# Predictions of a model fitted to DFT for materials that may not exist (not simulated directly)

When the amorphous Hf0.7Al0.3O1.85/monolayer WS2 insulator-semiconductor interface is calculated with ML-r²SCAN with hybrid band edges (remark: a learned potential made the glass; this method failed a lab check), the electron injection barrier is 1.96 eV.
When monolayer α-In2Se3 (octahedral In down) on VN(100) is calculated with ML-r²SCAN+rVV10 with HSE06 band edges (remark: this method failed a lab check), the barrier height Φ_Bn is -0.50 eV.